Properties predicted by machine learning for known or invented materials.

We ran ML-r2SCAN on the (010) surface of CoPt2 (space group Cmcm, orthorhombic) and found that its WF is 5.25 eV.

When BaMn2NiO4 (space group C2/m, monoclinic) is calculated with ML-HSE06, the estimated band gap is 2.55 eV.